Estimates, from a fitted model

For each compound: ML-estimated volume per atom [Å³]; ML-estimated characteristic Debye temperature [K]; ML-estimated formation enthalpy [eV/atom]
BaK$_2$Ti$_6$O$_{14}$ is 12.8 508 -3.20
H$_6$BSe$_2$C$_2$MoO is 12.7 238 -0.38
Tl$_2$Cr$_3$N$_4$O$_{22}$ is 14.7 221 -0.74
CsLaCO$_4$ is 16.8 287 -2.66
Pb$_2$CrO(PO$_4$)$_2$ is 13.7 305 -2.18
Ba$_3$S$_4$Br$_2$ is 30 194 -1.99
H$_{16}$Ga$_2$C$_6$S$_5$N$_2$ is 11.9 257 -0.15
NiB$_4$P$_2$H$_6$N$_6$ is 10.0 474 -0.53
Rb$_2$Gd$_2$Sb$_2$O$_9$ is 15.7 374 -2.55
Rb2ErVMoO8 is 17.3 275 -2.64
RbV3ZnO9 is 15.9 321 -2.31
CuLiSe is 16.4 303 -0.80
Ag$_{0.5}$Na$_{0.5}$H$_4$C$_6$SN$_2$F$_3$ (No. 2) is 12.0 238 -0.42
Rb2PdI2Cl4 is 31 140 -1.22
Y$_2$Mg$_3$Sb$_4$O$_8$F$_8$ is 14.2 339 -2.92
Zr$_{0.97}$Sc$_{0.03}$Pt is 18.5 256 -1.07